Estimated by a model fitted to DFT

[surrogate r²SCAN+rVV10] Zr2Si (001)/ZnGeAs2 (110) (remark: this method failed a lab check: work of separation): work of separation = 3 J/m²
[surrogate r²SCAN+rVV10] P-3m1 HfS2(0001) on P-3m1 CaMg2N2(0001): work of separation = 0.8 J/m²
[surrogate r²SCAN+rVV10] Ti2GaN (0001)/B6O (10-11) (remark: this method failed a lab check: work of separation): work of separation = 5.4 J/m²
[surrogate r²SCAN+rVV10] MoP (0001)/OsSb2 (101) (remark: this method failed a lab check: work of separation): work of separation = 3.5 J/m²
[surrogate r²SCAN+rVV10] Ho (0001)/AlNbO4 (110) (remark: this method failed a lab check: work of separation): work of separation = 2.3 J/m²
[surrogate r²SCAN+rVV10] I4/mmm In(001) on Fm-3m ThP(100): work of separation = 1.1 J/m²
[surrogate r²SCAN+rVV10] RuB2 (100)/Li3Sb (111) (remark: this method failed a lab check: work of separation): work of separation = 1.7 J/m²
[surrogate r²SCAN+rVV10] Er (10-10)/ZrPtGe (001): work of separation = 3.5 J/m²
[surrogate r²SCAN+rVV10] TbMg (110)/GdGaO3 (001) (remark: this method failed a lab check: work of separation): work of separation = 2 J/m²
[surrogate r²SCAN+rVV10] Pt (100)/Ba3MgNb2O9 (01-11) (remark: this method failed a lab check: work of separation): work of separation = 2 J/m²
[surrogate r²SCAN+rVV10] tetragonal MoO2 (001)/Nb3Al2C (100): work of separation = 3.2 J/m²
[surrogate r²SCAN+rVV10] CuAu3 (100)/Ca2PI (10-14) (remark: this method failed a lab check: work of separation): work of separation = 1.3 J/m²